Estimates from a network trained on simulations for real and hypothetical materials (not calculations)

[ML-HSE06 hybrid DFT] tetragonal CdMgSi2P4 (I-4, no. 82), point defect In_Cd (remark: further charges may be stable): E(+1/0) - E_VBM = 2.13 eV
[ML-DD-RSH-CAM] rhombohedral AlAgO2 (R-3m, no. 166), point defect H_i (remark: further charges may be stable): E(+1/0) - E_VBM = 2.81 eV
[ML-r2SCAN with HSE06 band edges] tetragonal Hg2Hf4Na2S11 (I-4m2, no. 119), point defect Hg_Hf (remark: further charges may be stable): E(+1/0) - E_VBM = 0.41 eV
[ML-DD-RSH-CAM] Zr2Ru3OsSi2 (R3m), P on Si's site (remark: further charges may be stable): E(+1/0) - E_VBM = 0.88 eV
[ML-r2SCAN with HSE06 band edges] tetragonal ZnF2 (P4_2/mnm, no. 136), point defect Al_Zn (remark: further charges may be stable): E(+1/0) - E_VBM = 5.94 eV
[ML-HSE06 hybrid DFT] hexagonal ZrHfGeF12 (P6_222, no. 180), point defect V_F (remark: further charges may be stable): E(+1/0) - E_VBM = 6.28 eV
[ML-r2SCAN with HSE06 band edges] rhombohedral SnBaO3 (R-3m, no. 166), point defect V_O (remark: further charges may be stable): E(+1/0) - E_VBM = 2.72 eV
[ML-HSE06 hybrid DFT] Rb3BP2 (P21/c), Gd on Rb's site (remark: further charges may be stable; 4f levels left out): E(+1/0) - E_VBM = 1.63 eV